Ir3Mg4Mo15V18Zn2 (Immm, no. 71); ML-r2SCAN, from the Fermi surface; mean plasma energy ħω_p 2.99 eV
As2CGaIr4Mn4Rh4 (P4mm, no. 99); ML-r2SCAN; intraband plasma frequency 2.89 eV
Li2Sn2Sr3 (Immm, no. 71); ML-r2SCAN; intraband plasma frequency 1.02 eV
LaMn4O12Sr3 (Im-3m, no. 229); ML-r2SCAN+U; intraband plasma frequency 3.27 eV